- BAlSb2 [I-42d], Al on B's site, in the growth that favours it most: ML-r2SCAN+rVV10 with HSE06 band edges (remark: further charges may be stable) formation energy with Fermi level at valence band top (charge 0) 0.52 eV
- hexagonal Ba4PrNb2InO12 [P63], V(O), in the growth that favours it most: ML-r2SCAN with HSE06 band edges (remark: further charges may be stable) formation energy with Fermi level at valence band top (charge 0) 1.97 eV
- BaGeO3 [C2/c], Sb on Ge's site, in the growth that favours it most: ML-r2SCAN with HSE06 band edges (remark: further charges may be stable) formation energy with Fermi level at valence band top (charge 0) 1.40 eV
- hexagonal ZnSe (zinc selenide) [P6422], Li(Zn), in the growth that favours it most: ML-r2SCAN+rVV10 with HSE06 band edges (remark: further charges may be stable) formation energy with Fermi level at valence band top (charge 0) 0.87 eV
- BaPbF6 [R-3], F vacancy, in the growth that favours it most: ML-r2SCAN with HSE06 band edges (remark: further charges may be stable) formation energy with Fermi level at valence band top (charge 0) 1.62 eV
- Al2TeSe2 [I41md], Sc on Al's site, in the growth that favours it most: ML-r2SCAN+rVV10 with HSE06 band edges (remark: further charges may be stable) formation energy with Fermi level at valence band top (charge 0) 1.05 eV
- schafarzikite-type MgSb2O4, H(i), in the growth that favours it most: ML-r2SCAN with HSE06 band edges (remark: further charges may be stable) formation energy with Fermi level at valence band top (charge 0) 1.95 eV
- ZnSiP2 [Pna21], interstitial H, in the growth that favours it most: ML-r2SCAN with HSE06 band edges (remark: further charges may be stable) formation energy with Fermi level at valence band top (charge 0) 2.47 eV